Approximate values from a learned model for possibly hypothetical materials (not calculations).

crystal & space group & method & cohesive energy [eV/atom] \\
\hline
InLi3O10Si2Zn2 & Imma & ML-r2SCAN meta-GGA & 4.8 \\
intermetallic GdRh9Pt2 & P-42m & ML-r2SCAN meta-GGA & 5.6 \\
actinium iridium germanide (AcIr6Ge4) & P-6m2 & ML-r2SCAN meta-GGA & 6.1 \\
MgPd2Rh4Si2 & Pmc2_1 & ML-r2SCAN meta-GGA & 5.2 \\